| formula | symmetry | theory | in-plane (ab) electron effective mass [m0] |
|---|---|---|---|
| tetragonal H₇Mg₂NaRb₂ | I4/mmm, #139 | ML-r2SCAN | 0.47 |
| LiKS | P4/nmm | ML-r²SCAN+rVV10 | 0.39 |
| Ag3Bi3HfS8 | R3m | ML-r2SCAN | 0.38 |
| tetragonal barium molybdate(VI) (BaMoO₄) | I4₁/a, #88 | ML-r2SCAN | 2.33 |
| hexagonal As₃HSr₅ | P6₃/mcm, #193 | ML-r²SCAN+rVV10 | 1.73 |
| tetragonal Ca₇F₈NiS₄ | I4/mmm, #139 | ML-r2SCAN | 1.92 |
| tetragonal Cl₅PbTl₃ | P4₁, #76 | ML-r²SCAN+rVV10 | 1.20 |
| LaRhS2F2 | P4mm | ML-r2SCAN | 0.39 |